Learned estimates of DFT results for real and hypothetical materials.

Task: estimate the ML-r2SCAN+rVV10 result for RhGe2 in Cmce.
Answer: shear modulus G 64 GPa